# Predictions of a model fitted to DFT for real and hypothetical materials (not calculations)

According to ML-r2SCAN+rVV10, MgZrCuAu (#216) has a shear modulus of 46 GPa. At the ML-r2SCAN+rVV10 with HSE06 band edges level, monolayer h-BN on Sb(0001) (remark: this method failed a lab check) shows an electron barrier of 3.1 eV. At the ML-BEEF-vdW, on RPBE's structures level, SrCa₂LaAg₈(30-32) surface (#189) shows an adsorption energy of HCOO by BEEF-vdW of -3.2 eV. According to ML-r²SCAN, Fe₅Zr₂O₁₂(110) surface (#12) has a surface energy of 0.9 J/m2. According to ML-HSE, melt-quenched amorphous SiYTiOxNy (Si:Y:Ti = 49:43:8, O:N = 63:37) (remark: a learned potential made the glass) has a predicted gap with tail states of 3.5 eV. At the ML-HSE level, Pr₄NO₃Cl₃(10-10) surface (#186) (from the bulk band edges) (remark: 4f levels left out) shows an ionization energy of 5.8 eV. At the ML-r²SCAN level, Pd₁₃Tl₃ (#25) shows a plasma frequency of 3.6 eV. At the ML-r2SCAN+rVV10 with HSE06 band edges level, the point defect Cl_S in Tl₃SbS₃ (#160) (at the chemical potential limit most favorable to the defect) (remark: further charges may be stable) shows a formation energy with Fermi level in mid gap of 0.5 eV. At the ML-r2SCAN with HSE06 band edges level, a Ca₅Au₃ contact on Si(100) (remark: this method failed a lab check) shows an electron barrier of 0.2 eV. At the ML-r2SCAN+rVV10 level, Mg2TeSe (R3m) shows a bulk modulus of 43 GPa. According to ML-r²SCAN, Sc₃UTe₄(001) surface (#63) has an adsorption energy of S by r2SCAN of -2.5 eV. At the ML-r²SCAN level, Ba₅PtAg₂O (#160) shows a bulk modulus of 24 GPa. At the ML-r²SCAN level, NaMo6Te8 (R-3) shows a bulk modulus of 38 GPa. According to ML-r²SCAN, MgMoCu6 (P4/mmm) has a formation energy of 0.1 eV/atom. At the ML-r2SCAN+rVV10 level, CsRbSr2As2 (P4mm) (at 300 K) shows an isotopically pure lattice thermal conductivity of 0.8 W/(m K). According to ML-r²SCAN, the (0001) surface of Cu2NiMgGa2 (P-3m1) has a surface energy of 1.1 J/m2.